Predictions of a model fitted to DFT for materials that may not exist (not calculations)

CoScLi2H8 (#164) by ML-r2SCAN meta-GGA -> E_f -0.40 eV per atom
V12IrAl3 (Pmmm), (102) surface by ML-r2SCAN meta-GGA -> work function 4.14 eV
Mo2Tc3Nb2Ti7 (#6) by ML-r2SCAN, from the Fermi surface -> average Drude plasma frequency 4.00 eV
F-43m CdSe(100) on I4/mmm Pt2Si(100) by ML-r2SCAN+rVV10 (remark: this method failed a lab check) -> W_sep 1.48 J/m²
amorphous SiO2/HfO2 gate stack with 75% La–25% Sn oxide dipole layer by ML-r2SCAN meta-GGA (remark: a learned potential made the glass; this method failed a lab check; the HfO2 is largely crystalline) -> threshold-voltage change (ΔV_TH) -0.525 V
Tb3Co7P4 (P4132) by ML-r2SCAN meta-GGA -> ω_p 1.28 eV
AlAs/InAs0.0625P0.9375 on InP(001) by ML-HSE06+SOC (remark: this method failed a lab check) -> barrier height for holes going from the first layer to the second layer 0.03 eV
Hg3Y5 (332) (#140) by ML-r2SCAN meta-GGA -> work function 3.35 eV
Sc4TeS4 (#87) by ML-r2SCAN+rVV10 -> estimated VBM–CBM gap 0.00 eV
Pt(110)/1L phosphorene by ML-r2SCAN+rVV10 with HSE06 band edges (remark: this method failed a lab check) -> n-type barrier height 0.42 eV
amorphous Nd2Zr2O7 on monolayer WSe2 by ML-r2SCAN with hybrid band edges (remark: a learned potential made the glass; this method failed a lab check; 4f levels left out) -> electron injection barrier 2.39 eV
CoPtTe4 bilayer by ML-r2SCAN+rVV10 (remark: this method failed a lab check) -> work of separation W_sep 0.720 J/m²
Pd2Ag3In5MgY2 (#12) by ML-r2SCAN meta-GGA -> estimated VBM–CBM gap 0.00 eV
BN(0001) (P6_3/mmc)/LiCl(100) (Fm-3m) interface by ML-r2SCAN+rVV10 with HSE06 band edges -> barrier height for holes going from the film to the substrate 1.13 eV
ScAg3Y2S6 (#6) by ML-r2SCAN meta-GGA -> electron effective mass m* 0.99 m₀
Si0.54Y0.26La0.2O0.96N0.54 glass by ML-HSE06 hybrid DFT (remark: a learned potential made the glass) -> estimated bandgap energy with band tails included 4.26 eV